Estimates for ideal, clean interfaces

| Crystal | Method | Remark | Work of separation [J/m^2] |
|---|---|---|---|
| P6/mmm ScB2(10-11) on a Pnma PtSi(100) substrate | ML-r2SCAN+rVV10 | - | 3.1 |
| P6_3mc KSnAs(10-10) on a Fm-3m SrS(100) substrate | ML-r2SCAN+rVV10 | - | 0.5 |
| Pm-3m ZrIr3(100) on Fm-3m PbSe(100) | ML-r2SCAN+rVV10 | this method failed a lab check: work of separation | 2.4 |
| Pnma IrGe(001) on a Pnma PdSi(101) substrate | ML-r2SCAN+rVV10 | - | 2.6 |
| Cmc21 Rb2Se3(010) on Pbca ZnSb(100) | ML-r2SCAN+rVV10 | - | 0.3 |
| P6_3/mmc Tc(0001) on a R-3m CdCl2(0001) substrate | ML-r2SCAN+rVV10 | this method failed a lab check: work of separation | 0.6 |
| Fd-3m ScNi2(110) on a P-43m Cu3NbS4(110) substrate | ML-r2SCAN+rVV10 | this method failed a lab check: work of separation | 2.3 |
| Pnma LaCrO3(100) on a Fd-3m MgAl2O4(110) substrate | ML-r2SCAN+rVV10 | - | 2.9 |